# Machine-learning estimates for materials that may not exist

Within ML-DFT (r2SCAN), the (331) surface of PoRh2Ge (Fm-3m) is found to have an E$_{ads}$(Cl) from r2SCAN of -0.72 eV. The (10-1) surface of Sc3ZrIn (C2/m) was studied in an ML model of the study of adsorption in HSE06+D4 (starting from r2SCAN's structures), where its E$_{ads}$ of OH (HSE06+D4) equals -2.80 eV. A (100) slab of Li$_{2}$Cu$_{2}$O$_{3}$ (Ama2) was studied in ML-RPBE, where its RPBE ΔE$_{ads}$(*N) equals 2.41 eV. Within an ML model of the study of adsorption in HSE06+D4 (starting from r2SCAN's structures), a (110) slab of PdPtCuGe (F$\bar{4}$3m) is found to have an O adsorption energy (HSE06+D4) of 1.27 eV. A (02$\bar{2}$1) slab of Mo$_{3}$N$_{4}$ (R$\bar{3}$m) was studied in ML-RPBE, where its *CO adsorption energy ΔE from RPBE equals -1.42 eV. A (001) slab of Sr$_{2}$AuZn$_{2}$ (Amm2) was studied in ML-RPBE, where its RPBE ΔE$_{ads}$(*C) equals 3.37 eV. Within ML-RPBE, the (110) surface of VPdCu (I4mm) is found to have a RPBE ΔE$_{ads}$(*N) of -1.00 eV. The (10-10) surface of BaRh3Ga2 (P6/mmm) was studied in ML-DFT (r2SCAN), where its E$_{ads}$(H) from r2SCAN equals -0.76 eV.